crystal, symmetry, case, theory, remark, result
junction between In₀.₂₅Ga₀.₇₅As₀.₀₆₂₅Sb₀.₉₃₇₅ and In₀.₄₃₇₅Al₀.₅₆₂₅As (substrate: GaAs(001)), -, -, ML-HSE06+SOC, this method failed a lab check, Ev(first layer) - Ev(second layer) 1.4 eV
(001) AlPO₄ surface, I4/m, from the bulk band edges, ML-HSE06, -, valence band maximum below the vacuum level 9.7 eV
GdScO₃(110) (Pnma) grown on Ag₃PS₄(010) (Pmn2₁), -, -, ML-r2SCAN+rVV10 with HSE06 band edges, 4f levels left out, Ev(film) - Ev(substrate) -1.3 eV
TaP4S5Cl5, P-1, -, ML-r2SCAN+rVV10, -, hole effective mass mh* 5 m₀